Estimates, from a fitted model

# ML-estimated enthalpy of formation [eV/at.]; ML-estimated polycrystalline bulk modulus [GPa]; ML-estimated linear thermal expansion coefficient [ppm/°C]
MnAl4Te7 -0.62, 30.4, 10.1
Si3Cr2Se3 -0.41, 68, 12.0
Pt5Si3 -0.64, 219, 10.4
CuAu0.91Ag0.09 -0.06, 156, 15.4
GdTl3W2 0.09, 98, 12.6
IrBr2O -0.50, 34.4, 21.8
Hg4Sr -0.36, 37.9, 29.4
Eu2Cd4Si3 -0.38, 56, 16.2